Estimates, from a fitted model

For each compound: ML-estimated static dielectric constant ε(0); ML-estimated formation energy [eV atom⁻¹]; ML-estimated Debye temperature Θ_D [K]; ML-estimated average atomic volume [Å³]; ML-estimated highest zone-centre phonon frequency [cm⁻¹]
Li48N2Ni3O30P4: 7.7, -2.04, 642, 9.5, 956
Ba1.92Sr0.08TbNbCe0.018O6.036: 41.1, -3.41, 419, 15.2, 807
ZnCuP2S7: 8.4, -0.43, 255, 21, 595
Co0.44Mn0.56Fe2O4 (cobalt manganese iron oxide): 16.4, -1.73, 513, 10.7, 653
Ce0.71Er0.29VO4 (cerium erbium vanadium oxide): 12.0, -3.18, 401, 14.2, 891
Ba0.43Sr0.57TiO3 (barium strontium titanium oxide): 652, -3.45, 473, 12.3, 657
SmTiNbO6 (samarium titanium niobium oxide): 33.5, -3.35, 475, 12.5, 860
BiMoNaO8W: 25.8, -1.95, 289, 13.5, 952
YbSnTaO6: 19.5, -3.00, 447, 12.2, 844
BTe: 8.6, -0.04, 257, 21, 1041
ZrNb2NiO8 (P2/c): 23.1, -2.83, 508, 11.3, 861
CrTeO6: 9.1, -1.27, 331, 13.9, 1008
Na2BaV4O12 (sodium barium vanadium oxide): 8.9, -2.55, 337, 14.9, 989
LaZr3N5 (lanthanum zirconium nitride): 48.1, -1.82, 521, 13.5, 734